Estimates, from a fitted model

For each compound: ML-estimated volume modulus [GPa]; ML-estimated thermal conductivity [W/(m K)]; ML-estimated atomic volume [Å³]; ML-estimated Young's modulus [gigapascals]; ML-estimated ΔH_f [eV/atom]
DySe4V 51 1.56 24.0 53 -1.21
SiVO4 140 6.0 10.44 223 -2.78
FeAg0.96Na0.04O2 140 4.22 12.44 103 -1.18
Ti3Dy2Cs2O10 100 1.32 14.26 141 -3.30
SnCr2Se4 57 1.38 21.8 68 -0.61
FeNd3O6 140 3.21 14.48 148 -3.24
Ta0.94Nb0.06C0.98 340 50.0 10.99 513 -0.74
MoMn3O6 120 2.29 11.90 112 -2.04